Formula & Functional & Remark & Predicted optical band gap (Tauc) [eV] \\
\hline
a-Te$_{0.48}$Ge$_{0.36}$As$_{0.11}$Se$_{0.05}$ & ML-r²SCAN with HSE06's shift & a learned potential made the glass; this method failed a lab check & 0.5 \\
amorphous silicon yttrium hafnium oxynitride (Y/(Si+Y+Hf) = 0.34, Hf/(Si+Y+Hf) = 0.19, N/(N+O) = 0.45) & ML-r²SCAN with HSE06's shift & a learned potential made the glass; this method failed a lab check & 4.1 \\
a-Ta$_{0.72}$La$_{0.28}$O$_{2.22}$ & ML-r²SCAN with HSE06's shift & a learned potential made the glass; this method failed a lab check & 4.9 \\
amorphous Si44Zr35Ti21 oxide & ML-r²SCAN with HSE06's shift & a learned potential made the glass; this method failed a lab check & 4.6 \\
a-Si$_{0.59}$K$_{0.23}$Al$_{0.13}$B$_{0.05}$O$_{1.57}$ & ML-r²SCAN with HSE06's shift & a learned potential made the glass; this method failed a lab check & 6.5 \\
amorphous zirconium aluminum oxynitride (Al/(Zr+Al) = 0.19, N/(N+O) = 0.51) & ML-r²SCAN with HSE06's shift & a learned potential made the glass; this method failed a lab check & 3.1 \\
amorphous silicon lanthanum hafnium oxynitride (La/(Si+La+Hf) = 0.32, Hf/(Si+La+Hf) = 0.3, N/(N+O) = 0.5) & ML-r²SCAN with HSE06's shift & a learned potential made the glass; this method failed a lab check & 3.7 \\
a-Bi$_{0.63}$Zn$_{0.37}$O$_{1.32}$ & ML-r²SCAN with HSE06's shift & a learned potential made the glass; this method failed a lab check & 3.0 \\
amorphous W60Zr40 oxynitride with 50% N & ML-r²SCAN with HSE06's shift & a learned potential made the glass; this method failed a lab check & 2.9 \\
a-Sb$_{0.77}$Se$_{0.16}$Te$_{0.07}$ & ML-r²SCAN with HSE06's shift & a learned potential made the glass; this method failed a lab check & 0.3 \\
a-Se$_{0.65}$Te$_{0.27}$Ti$_{0.08}$ & ML-r²SCAN with HSE06's shift & a learned potential made the glass; this method failed a lab check & 1.0 \\
a-Sn$_{0.46}$Ge$_{0.32}$Si$_{0.22}$O$_x$ & ML-r²SCAN with HSE06's shift & a learned potential made the glass; this method failed a lab check & 3.2 \\
a-Te$_{0.69}$Sb$_{0.31}$ & ML-r²SCAN with HSE06's shift & a learned potential made the glass; this method failed a lab check & 0.6 \\
amorphous Ta43Mg38Zr19 oxide & ML-r²SCAN with HSE06's shift & a learned potential made the glass; this method failed a lab check & 5.0 \\
amorphous titanium zirconium silicon strontium oxynitride (Zr/(Ti+Zr+Si+Sr) = 0.25, Si/(Ti+Zr+Si+Sr) = 0.21, Sr/(Ti+Zr+Si+Sr) = 0.16, N/(N+O) = 0.32) & ML-r²SCAN with HSE06's shift & a learned potential made the glass; this method failed a lab check & 3.5 \\
a-Hf$_{0.54}$Ga$_{0.29}$Si$_{0.17}$O$_{1.86}$ & ML-r²SCAN with HSE06's shift & a learned potential made the glass; this method failed a lab check & 5.4 \\
a-Ge$_{0.37}$Te$_{0.34}$Sb$_{0.18}$As$_{0.11}$ & ML-r²SCAN with HSE06's shift & a learned potential made the glass; this method failed a lab check & 0.3 \\
a-S$_{0.62}$Sb$_{0.38}$ & ML-r²SCAN with HSE06's shift & a learned potential made the glass; this method failed a lab check & 1.9 \\
amorphous Si91Cu9 oxynitride with 82% N & ML-r²SCAN with HSE06's shift & a learned potential made the glass; this method failed a lab check & 4.2 \\
amorphous titanium yttrium lanthanum oxynitride (Y/(Ti+Y+La) = 0.21, La/(Ti+Y+La) = 0.09, N/(N+O) = 0.25) & ML-r²SCAN with HSE06's shift & a learned potential made the glass; this method failed a lab check & 3.4 \\
a-Ge$_{0.58}$Al$_{0.42}$O$_{1.79}$ & ML-r²SCAN with HSE06's shift & a learned potential made the glass; this method failed a lab check & 4.5 \\
a-Hf$_{0.52}$Te$_{0.48}$O$_x$ & ML-r²SCAN with HSE06's shift & a learned potential made the glass; this method failed a lab check & 3.9 \\
amorphous aluminum silicon scandium oxynitride (Si/(Al+Si+Sc) = 0.28, Sc/(Al+Si+Sc) = 0.21, N/(N+O) = 0.35) & ML-r²SCAN with HSE06's shift & a learned potential made the glass; this method failed a lab check & 4.6 \\
Al$_{0.68}$In$_{0.19}$Si$_{0.07}$Ca$_{0.06}$ amorphous alloy & ML-r²SCAN with HSE06's shift & a learned potential made the glass; this method failed a lab check & 1.8 \\